| crystal | space group | system | functional | result |
|---|---|---|---|---|
| orthorhombic KAgS | Cmcm, No. 63 | - | ML-r2SCAN and r2SCAN+rVV10 | high-frequency relative permittivity 4.07 |
| orthorhombic ScNbB3 | Cmcm, No. 63 | (130) surface | ML-r2SCAN | surface energy γ 2.72 J m-2 |
| monoclinic ScWO4 | C2/m, No. 12 | - | ML-PBEsol | bulk modulus B0 217 GPa |
| NbBiO4 | I41md | (110) surface, from the bulk band edges | ML-HSE06 | ionisation energy 6.99 eV |